# Machine-learning estimates for materials that may not exist (not first-principles results)

At the ML-r2SCAN+rVV10 level, NiZnRu₂ (space group P6₃/mmc, hexagonal) shows an estimated band gap of 0.00 eV. At the ML-DFT (r2SCAN) level, Cd₂Hg(211) (space group I4/mmm, tetragonal) shows a work function of 4.04 eV. At the ML-DFT (r2SCAN) level, ZrHoN₂ (space group R3̄m, rhombohedral) shows a shear modulus of 162 GPa. According to ML-DFT (r2SCAN), Zn₂Cu₂PtPdZr₂ (space group P4̄m2, tetragonal) has a shear modulus of 26.3 GPa. At the ML-r2SCAN+rVV10, averaged at 300 K level, VTiTeO₆ (space group P1, triclinic) shows a mean hole mass of 10.3 mₑ. According to ML-DFT (r2SCAN), Hg₂AgPO₄ (space group Pbam, orthorhombic) has a hole mass of 0.70 m_e. According to ML-r2SCAN+rVV10, the Fe(100) (Im3̄m)/Ni₃Sn₄(001) (C2/m) interface (remark: this method failed a lab check) has a work of separation of 3.00 J/m². At the ML-r2SCAN and HSE06 level, ReSc₂LiO₆ (space group P2₁/c, monoclinic) shows a static permittivity of 24.2. According to ML-HSE06 with spin–orbit coupling, the Si₀.₈₇₅Ge₀.₁₂₅/Si₀.₂₅Ge₀.₇₅ heterojunction on Si₀.₇₅Ge₀.₂₅(001) (remark: this method failed a lab check) has an electron barrier from the first layer into the second of 0.33 eV. At the ML-DFT (r2SCAN) level, crystalline TaTiC2 on amorphous Al2O3 (remark: a learned potential made the glass; this method failed a lab check) shows an effective work function of 3.95 eV. At the ML-DFT (r2SCAN) level, the (101) surface of Nb2V2N3 (space group C2/m) shows a surface energy of 1.86 J/m2. At the ML-r2SCAN+rVV10 level, RuRhBiO₆ (space group P2₁/m, monoclinic) shows a shear modulus of 70 GPa.